# Estimates from a network trained on simulations for known or invented materials (not first-principles results)

ML-r2SCAN+rVV10 run on Sr₂Pd₂In (P4/mbm, No. 127) finished: mean ε2 over 800–2500 nm (interband only, no Drude term) = 33
ML-r2SCAN+rVV10 run on Ho2As5 (Immm) finished: mean ε2 over 800–2500 nm (interband only, no Drude term) = 23
ML-r2SCAN run on Sr₂ScCuZn₂ (Ibam, No. 72) finished: mean ε2 over 800–2500 nm (interband only, no Drude term) = 32
ML-r2SCAN run on LaYAl₆WO₁₀ (P-4m2, No. 115) finished: mean ε2 over 800–2500 nm (interband only, no Drude term) = 4
ML-r2SCAN run on RhPtZnSn (I-4m2, No. 119) finished: mean ε2 over 800–2500 nm (interband only, no Drude term) = 15
ML-r2SCAN+rVV10 run on Sc₂Cr₃Ge₃Te₁₂ (I4/mmm, No. 139) finished: mean ε2 over 800–2500 nm (interband only, no Drude term) = 10
ML-r2SCAN+U run on Sr₂AgRuO₆ (I4/m, No. 87) finished: mean ε2 over 800–2500 nm (interband only, no Drude term) = 7
ML-r2SCAN run on Y₅Mg₉Nb₈Cu₂N₄ (I-4m2, No. 119) finished: mean ε2 over 800–2500 nm (interband only, no Drude term) = 42
ML-r2SCAN run on BiTiNiSe₃ (P2₁/m, No. 11) finished: mean ε2 over 800–2500 nm (interband only, no Drude term) = 16
ML-r2SCAN run on NaMg₃Ir₈ (R3m, No. 160) finished: mean ε2 over 800–2500 nm (interband only, no Drude term) = 55
ML-r2SCAN run on ordered In₀.₄Al₀.₆ (P-3m1, No. 164) finished: mean ε2 over 800–2500 nm (interband only, no Drude term) = 89
ML-r2SCAN run on Ta₂TiAlN₄ (P4/mmm, No. 123) finished: mean ε2 over 800–2500 nm (interband only, no Drude term) = 23
ML-r2SCAN run on Pt3GeB2 (I-4m2) finished: mean ε2 over 800–2500 nm (interband only, no Drude term) = 27
ML-r2SCAN run on Zr2Ag4TeSe4 (P-62m) finished: mean ε2 over 800–2500 nm (interband only, no Drude term) = 6
ML-r2SCAN run on Ba₂Y₂Si₃Bi₃Rh₇ (Pmm2, No. 25) finished: mean ε2 over 800–2500 nm (interband only, no Drude term) = 27
ML-r2SCAN run on ScZn2ZrCu2Au2 (P-4m2) finished: mean ε2 over 800–2500 nm (interband only, no Drude term) = 35
ML-r2SCAN run on CaLaZn₄Rh₄ (P4/mbm, No. 127) finished: mean ε2 over 800–2500 nm (interband only, no Drude term) = 34
ML-r2SCAN run on Hf₂₃N₂₄ (R-3m, No. 166) finished: mean ε2 over 800–2500 nm (interband only, no Drude term) = 39
ML-r2SCAN run on La₂Y₅ScCu₄Ir₄ (Pmm2, No. 25) finished: mean ε2 over 800–2500 nm (interband only, no Drude term) = 39
ML-r2SCAN run on Nb₄AlAs (I422, No. 97) finished: mean ε2 over 800–2500 nm (interband only, no Drude term) = 43
ML-r2SCAN run on BaZn₄ (Fm-3m, No. 225) finished: mean ε2 over 800–2500 nm (interband only, no Drude term) = 42
ML-r2SCAN+rVV10 run on Ba₂GaMgSb (Pmmn, No. 59) finished: mean ε2 over 800–2500 nm (interband only, no Drude term) = 12
ML-r2SCAN run on Ba₂NiPdAl₄ (Amm2, No. 38) finished: mean ε2 over 800–2500 nm (interband only, no Drude term) = 31
ML-r2SCAN run on Nb₂Zn (Cmcm, No. 63) finished: mean ε2 over 800–2500 nm (interband only, no Drude term) = 52